Estimates from a network trained on simulations for materials that may not exist.

Compound & Symmetry & Theory & α at 589 nm (direct transitions only) [per μm] \\
\hline
B$_{3}$Y$_{5}$O$_{12}$ & P1 & ML-r²SCAN shifted to the HSE06 gap & 0.0 \\
K2YTl3In2I6Cl8 & C2 & ML-r²SCAN+rVV10 shifted to the HSE06 gap & 0.0 \\